A fitted model's guesses for real and hypothetical materials (not first-principles results).

Calculations on LaScAu2S2O2(10-17) [#166] with ML-DFT (r2SCAN) yield an E_vac − E_VBM of 4.84 eV.

Calculations on the (320) surface plane of strontium cobalt oxide Sr2Co3O8 [#2] with ML-DFT (r2SCAN) yield an E_vac − E_VBM of 4.74 eV.

Calculations on MgIn4Hg3Sb4Te4(010) [#9] with ML-DFT (r2SCAN) yield an E_vac − E_VBM of 5.04 eV.

With ML-r²SCAN+rVV10, we obtain for Ba2GeSe2S2(010) [#40] an E_vac − E_VBM of 4.42 eV.

With ML-DFT (r2SCAN), we obtain for LiSrCaMg2AlN4(001) [#10] an E_vac − E_VBM of 2.64 eV.

With ML-r²SCAN+rVV10, we obtain for the (001) surface of ScS2 [C2/m] an E_vac − E_VBM of 6.16 eV.

Calculations on the (130) surface of TbLu3V4O16 [Cmcm] with ML-DFT (r2SCAN) (remark: 4f levels left out) yield an E_vac − E_VBM of 7.20 eV.

With ML-DFT (r2SCAN), we obtain for the (010) surface of InAu2LaS6 [Pnma] an E_vac − E_VBM of 6.11 eV.

Calculations on the (110) surface plane of gadolinium scandium aluminum oxide GdScAl2O6 [#26] with ML-DFT (r2SCAN) yield an E_vac − E_VBM of 6.37 eV.

Calculations on the (11-20) surface of InTe [R-3] with ML-r²SCAN+rVV10 yield an E_vac − E_VBM of 5.11 eV.

With ML-DFT (r2SCAN), we obtain for the (111) surface of Tl2GeI6 [Fm-3m] an E_vac − E_VBM of 6.08 eV.

Calculations on Li31Cu(CN2)16(105) [#121] with ML-DFT (r2SCAN) yield an E_vac − E_VBM of 4.15 eV.